Machine-learning estimates, not calculations

At the estimated r2SCAN+rVV10 level, the Cd(10-10) [P6<sub>3</sub>/mmc]/SrS<sub>2</sub>(112) [I4/mcm] interface (remark: this method failed a lab check: work of separation) shows a work of separation of 0.77 J/m².

At the estimated r2SCAN+rVV10 level, the Ir(100) [Fm-3m]/CoSn(20-21) [P6/mmm] interface shows a work of separation of 4.16 J/m².

According to estimated r2SCAN+rVV10, P6422 TaSi2(10-10) on Fm-3m ZrC(100) has a work of separation of 2.81 J/m².

According to estimated r2SCAN+rVV10, the NdGa<sub>2</sub>(10-12) [P6/mmm]/ScS(100) [Fm-3m] interface has a work of separation of 1.21 J/m².

According to estimated r2SCAN+rVV10, P2/c ZnWO4(110) on P63/mmc Mg3BN3(10-12) has a work of separation of 1.77 J/m².

According to estimated r2SCAN+rVV10, the CoSn<sub>2</sub>(101) [I4/mcm]/MgAg(111) [Pm-3m] interface has a work of separation of 1.68 J/m².

At the estimated r2SCAN+rVV10 level, I4/mcm Pt3Ge(112) on P21/c Ca3WO6(10-1) (remark: this method failed a lab check: work of separation) shows a work of separation of 1.45 J/m².

According to estimated r2SCAN+rVV10, Fm-3m InTe(100) on Pm-3m HoHg(111) has a work of separation of 2.06 J/m².